According to ML-r2SCAN meta-GGA, Zr2NbGa2 (space group P4/mbm, no. 127) has an absorption cross section per particle volume (C_abs/V) for a small sphere immersed in water, 400 to 700 nm of 14 μm²/μm³.

According to ML-r2SCAN meta-GGA, Ca3Pd8Ag (space group R3m, no. 160) has a ρλ product along the best axis of 16 ×10⁻¹⁶ Ω m².

According to ML-r²SCAN shifted to the HSE06 gap, Sr7Li3Ni3As3O21 (space group Cmcm, no. 63) has a maximum theoretical PV efficiency for a 0.5-micrometer-thick absorber (direct absorption only) of 14 %.

According to ML-r2SCAN meta-GGA, Ni6AuZn2 (space group C2/m) has a maximum plasma energy ħω_p of 4.9 eV.